Predictions of a model fitted to DFT for real and hypothetical materials (not simulated directly):

Compound; Symmetry; Case; Theory; Remark; Result
Mo4GaCa3N4(02-27) surface; R32; -; ML-r²SCAN; -; E_surf 1.47 J m⁻²
cubic RbCl (100)/InSe (0001) (P-6m2) stack; -; -; ML-r2SCAN+rVV10 with HSE06 band edges; -; valence band discontinuity ΔEv (positive if higher in RbCl) -1.50 eV
Bi4HgSe7; P-3m1; -; ML-r2SCAN+rVV10; -; formation energy per atom -0.39 eV per atom
CuAg2AsO4; P1; H in an interstitial position; an ML model of the study of a defect (r2SCAN, against HSE06's band edges); further charges may be stable; defect formation energy at mid-gap under the most favorable growth conditions 0.74 eV
Li3PSe2S2(1 0 0) surface; Pmn21; from the bulk band edges; ML-HSE; -; ionization energy 6.24 eV
Li3Ca2Mn3N3; P-62m; -; ML-r²SCAN; -; formation energy per atom -0.60 eV per atom
Hg11Se7S16; R3m; Tm dopant on a Hg site; an ML model of the study of a defect (r2SCAN, against HSE06's band edges, with one trapped carrier's self-interaction removed); further charges may be stable; defect formation energy at mid-gap under the most favorable growth conditions 1.08 eV
amorphous As18Si17Se65; -; -; an ML model of a learned potential; -; specific mass 3.58 g/cm^3
cubic Ir (100) grown on V3Ga4 (001) (Immm); -; -; ML-r2SCAN+rVV10; this method failed a lab check; interfacial work of separation 5.88 J m⁻²
cubic BaF2 (111)/monoclinic SrBi2O4 (100) stack; -; -; ML-r2SCAN+rVV10 with HSE06 band edges; -; valence band discontinuity ΔEv (positive if higher in BaF2) -3.49 eV
HfW8N6; R-3; -; ML-r²SCAN; -; ħω_p (r²SCAN) 3.21 eV
amorphous Si67Zn33 oxynitride with 34% N; -; -; ML-r2SCAN+rVV10; a learned potential made the glass; formation energy E_f -1.96 eV per atom
α-Al (110) grown on cubic GaAs (111)A, coincidence cell 2; -; -; ML-r2SCAN+rVV10; this method failed a lab check; interfacial work of separation 1.33 J m⁻²
NiSi2 (111)/GeSe monolayer junction; -; -; ML-r2SCAN+rVV10 with HSE06 band edges; this method failed a lab check; electron barrier height 1.02 eV
amorphous Sb91Li9 oxide; -; -; ML-r²SCAN; a learned potential made the glass; ε(0) 14.4
Ni3La4O10; Cmce; neutral Ni vacancy defect, Ni-rich limit; ML-r2SCAN+U; -; formation energy 2.77 eV
TlNd2(10-10) surface; P63/mmc; -; ML-GGA-PBEsol; -; work function 3.15 eV
largely disordered MgIr gate electrode on HfO2, interfacial oxygen 7 nm⁻²; -; -; ML-r²SCAN; "a learned potential made the glass; this method failed a lab check"; metal gate effective work function 4.37 eV
triclinic Fe3Al2Si3 (001)/trigonal CaZn2As2 (0001) stack, coincidence cell 2; -; -; ML-r2SCAN+rVV10 with HSE06 band edges; -; valence band discontinuity ΔEv (positive if higher in Fe3Al2Si3) 0.23 eV
SrSe3; Cmcm; -; ML-r2SCAN+rVV10; -; predicted energy band gap 0.00 eV
MoCrBiO6; P42nm; -; ML-r2SCAN+U; without LO-TO splitting; maximum zone-center phonon frequency (no LO-TO splitting) 782 cm⁻¹
ordered Ga0.25Al0.75N; Cm; neutral Ga vacancy defect, Ga-rich limit; ML-r²SCAN; -; formation energy 7.63 eV
BaCrF7; P21/m; -; ML-HSE; -; optical dielectric constant 2.69
Tl(0001) on TiO2-ended SrTiO3(001) (cubic perovskite structure); -; -; ML-r2SCAN+rVV10; this method failed a lab check; interfacial work of separation 0.63 J m⁻²